These calculated values have been blurred a little, so none is exact

approximate DFT (r2SCAN) gives S interstitial migration in orthorhombic HfO2 [Pca21, #29] (polar orthorhombic, 2- charge state) a migration barrier E_m in the [0 0 1] direction of 0.98 eV.